# Properties predicted by machine learning for real and hypothetical materials

compound & functional & remark & result \\
\hline
junction between β-AlIn$_{0.5}$Ga$_{0.5}$O$_{3}$ and β-Al$_{1.25}$In$_{0.25}$Ga$_{0.5}$O$_{3}$ (substrate: β-Al$_{0.75}$Ga$_{1.25}$O$_{3}$($\bar{2}$01)) & an ML model of a dielectric-dependent hybrid+SOC & this method failed a lab check & band offset VBM(β-AlIn$_{0.5}$Ga$_{0.5}$O$_{3}$) − VBM(β-Al$_{1.25}$In$_{0.25}$Ga$_{0.5}$O$_{3}$) 0.4 eV \\
junction between β-AlGaO$_{3}$ and β-Al$_{0.75}$In$_{0.25}$GaO$_{3}$ (substrate: β-Al$_{0.5}$Ga$_{1.5}$O$_{3}$(010)) & an ML model of a dielectric-dependent hybrid+SOC & this method failed a lab check & band offset VBM(β-AlGaO$_{3}$) − VBM(β-Al$_{0.75}$In$_{0.25}$GaO$_{3}$) 0.0 eV \\
NaNbO3/SrTiO3 on SrSnO3(001) & an ML model of a dielectric-dependent hybrid+SOC & this method failed a lab check & band offset VBM(NaNbO$_{3}$) − VBM(SrTiO$_{3}$) -0.1 eV \\
junction between YInO$_{3}$ and KTa$_{0.5}$Nb$_{0.5}$O$_{3}$ (substrate: SrHf$_{0.25}$Ti$_{0.75}$O$_{3}$(001)) & an ML model of a dielectric-dependent hybrid+SOC & this method failed a lab check & band offset VBM(YInO$_{3}$) − VBM(KTa$_{0.5}$Nb$_{0.5}$O$_{3}$) 0.1 eV \\